{"compound": "Al0.5625Ga0.4375As0.3125P0.6875/In0.375Ga0.625As0.9375Sb0.0625 on GaAs(001)", "method": "ML-HSE06 + spin-orbit coupling", "remark": "this method failed a lab check", "CBM of In0.375Ga0.625As0.9375Sb0.0625 relative to Al0.5625Ga0.4375As0.3125P0.6875 [eV]": -0.4}
{"compound": "InSb0.125P0.875/Al0.3125In0.6875As heterojunction, coherently strained to (001)-oriented AlSb", "method": "ML-HSE06 + spin-orbit coupling", "remark": "this method failed a lab check", "CBM of In0.6875Al0.3125As relative to InP0.875Sb0.125 [eV]": 0.0}
{"compound": "Al0.25Ga0.75As0.8125Sb0.1875/GaP0.0625As0.9375 heterojunction, coherently strained to (001)-oriented GaAs", "method": "ML-HSE06 + spin-orbit coupling", "remark": "this method failed a lab check", "CBM of GaAs0.9375P0.0625 relative to Al0.25Ga0.75As0.8125Sb0.1875 [eV]": -0.2}
{"compound": "In0.5Ga0.5As0.9375P0.0625/GaP0.25As0.75 heterojunction, coherently strained to (110)-oriented GaP", "method": "ML-HSE06 + spin-orbit coupling", "remark": "this method failed a lab check", "CBM of GaAs0.75P0.25 relative to In0.5Ga0.5As0.9375P0.0625 [eV]": 0.6}
{"compound": "GaSb0.9375As0.0625/Ga0.125Al0.875As heterojunction, coherently strained to (001)-oriented GaAs", "method": "ML-HSE06 + spin-orbit coupling", "remark": "this method failed a lab check", "CBM of Al0.875Ga0.125As relative to GaAs0.0625Sb0.9375 [eV]": 0.0}
{"compound": "Ga0.5In0.5Sb/Al0.5In0.5P heterojunction, coherently strained to (001)-oriented InAs", "method": "ML-HSE06 + spin-orbit coupling", "remark": "this method failed a lab check", "CBM of In0.5Al0.5P relative to In0.5Ga0.5Sb [eV]": -0.1}
{"compound": "InP0.25As0.75/InP0.0625As0.9375 heterojunction, coherently strained to (001)-oriented InP", "method": "ML-HSE06 + spin-orbit coupling", "remark": "this method failed a lab check", "CBM of InAs0.9375P0.0625 relative to InAs0.75P0.25 [eV]": -0.1}
{"compound": "In0.625Al0.375As0.9375Sb0.0625/AlSb heterojunction, coherently strained to (001)-oriented GaP", "method": "ML-HSE06 + spin-orbit coupling", "remark": "this method failed a lab check", "CBM of AlSb relative to In0.625Al0.375As0.9375Sb0.0625 [eV]": -0.1}